amorphous Al0.51La0.27Y0.22O1.5 / ML-r2SCAN+rVV10 (remark: a learned potential made the glass) / mass density (ρ) 4.63 g/cc
strontium cerium oxide (SrCeO) in No. 64 / ML-HSE06 / predicted band gap 0.00 eV